ML-r²SCAN+U gives Mg5MnAs4Pb2O20 (space group Pc) (at 300 K) an isotopically pure lattice thermal conductivity of 1.94 W/(m K).